Estimates for ideal, clean interfaces

{"formula": "Pm-3m ThTe (111)/I-42d CuInSe2 (101)", "xc": "estimated r2SCAN+rVV10", "remark": "this method failed a lab check: work of separation", "W_sep [J/m2]": 2.4}
{"formula": "P63/mmc Cd(0001) on R-3m Ba3V2O8(0001)", "xc": "estimated r2SCAN+rVV10", "remark": "this method failed a lab check: work of separation", "W_sep [J/m2]": 0.48}
{"formula": "F-43m GaP(100) on R-3 La4Ti3O12(10-14)", "xc": "estimated r2SCAN+rVV10", "W_sep [J/m2]": 1.34}
{"formula": "Pnma Ni2Ge (001)/P4/mbm KAlF4 (001)", "xc": "estimated r2SCAN+rVV10", "remark": "this method failed a lab check: work of separation", "W_sep [J/m2]": 0.25}